Q: What does ML-DFT (PBEsol) give for the (110) surface of Mg3Zr2In6GeAs8N4 (space group I-42m)?
A: The E_surf is 0.83 J/m².

Task: estimate the ML-r²SCAN+rVV10 result for ScAg₃GaBi₃ (1 0 0) (space group Pm, No. 6).
Answer: E_surf 0.63 J/m²

Q: What does ML-r²SCAN+rVV10 give for Mg₄In (0 1 5) (space group Immm, No. 71)?
A: The E_surf is 0.74 J/m².

Q: What does ML-r²SCAN+rVV10 give for Ra₂TeF₂ (1 0 1) (space group I4/mmm, No. 139)?
A: The E_surf is 0.63 J/m².

Task: estimate the ML-r²SCAN+rVV10 result for Zn₂AlTaN₄ (01-12) (space group R3, No. 146).
Answer: E_surf 1.93 J/m²

Q: What does ML-HSE06 hybrid DFT give for C₈H₂₀N₂O₂S (space group C2/c, No. 15)?
A: The predicted bandgap energy is 5.95 eV.

Task: estimate the ML-r²SCAN+U+rVV10 result for Rb₂WSBr₅ (space group I4mm, No. 107).
Answer: effective mass of electrons 1.62 m_0

Q: What does ML-r2SCAN meta-GGA give for YbCr6O9F5 (space group Pmn21)?
A: The ħω_p is 0.32 eV.

Q: What does ML-r²SCAN+rVV10 give for CaSn₆Ge₄Sb₁₂ (space group Cm, No. 8)?
A: The modulus of elasticity in shear is 17.4 GPa.

Q: What does ML-r2SCAN meta-GGA give for Ir₃Pd₄Zn₄ (space group Immm, No. 71)?
A: The bulk modulus B is 202 GPa.

Q: What does ML-r²SCAN+rVV10 with HSE06 band edges give for SnS monolayer on a Mg(0001) electrode (remark: this method failed a lab check)?
A: The n-SBH is 0.65 eV.

Q: What does ML-r2SCAN meta-GGA give for the Pd₃Sn/Si(001) interface?
A: The interface energy is -0.02 J/m².

Task: estimate the ML-r²SCAN+rVV10 with HSE06 band edges result for a hexagonal Re(0001) contact on orthorhombic ZnGeN₂(100) (remark: this method failed a lab check).
Answer: n-SBH 1.08 eV

Q: What does ML-r²SCAN+rVV10 give for a neutral Zr-site vacancy in ZrSe₂O₈ (space group P-3m1, No. 164) (Zr-rich)?
A: The defect formation enthalpy ΔHf is 15.98 eV.

Q: What does ML-r²SCAN+rVV10 give for monoclinic CaGa₄O₇(20-1) on an orthorhombic AgCu₂PS₄(010) substrate (remark: this method failed a lab check)?
A: The work of separation per unit area is 0.74 J/m².

Q: What does ML-r2SCAN meta-GGA give for the (201) surface of Sc3PTe2 (space group C2/m)?
A: The work function is 3.65 eV.